Surrogate-model predictions

| Compound | Theory | Remark | Work of separation [J/m²] |
|---|---|---|---|
| hexagonal Hf5Ge3(10-10)/cubic K2Se(110) | ML-r2SCAN+rVV10 | this method failed a lab check: work of separation | 1.19 |
| monoclinic HfS3(001)/antiperovskite Na3OCl(110) | ML-r2SCAN+rVV10 | - | 0.39 |
| hexagonal Zn(10-10)/cubic CoSi(111) | ML-r2SCAN+rVV10 | - | 2.84 |
| fcc Cu(110)/hexagonal V2AlC(0001) | ML-r2SCAN+rVV10 | - | 4.15 |
| rhombohedral RbLaS2(10-11)/rhombohedral RbHoSe2(10-11) | ML-r2SCAN+rVV10 | - | 1 |
| hexagonal Tc(10-10)/rhombohedral Bi(01-12) | ML-r2SCAN+rVV10 | - | 2.39 |
| shcherbinaite-type V2O5(001)–CuPd(110) interface | ML-r2SCAN+rVV10 | this method failed a lab check: a work of adhesion's change between two substrates | 0.89 |
| Pm-3m ErMg(100) on P63/mmc Dy(10-10) | ML-r2SCAN+rVV10 | - | 2.17 |